These calculated values have been blurred a little, so none is exact

| Crystal | Symmetry | Case | Method | E_b for Si(Hf)^{0} + Si(Hf)^{1+} → (Si(Hf)-Si(Hf))^{1+} (energy cost of separating the pair) [eV] |
|---|---|---|---|---|
| monoclinic hafnia | P21/c | silicon replacing hafnium paired with silicon replacing hafnium (Si(Hf)–Si(Hf)) | approximate HSE06 | 1.05 |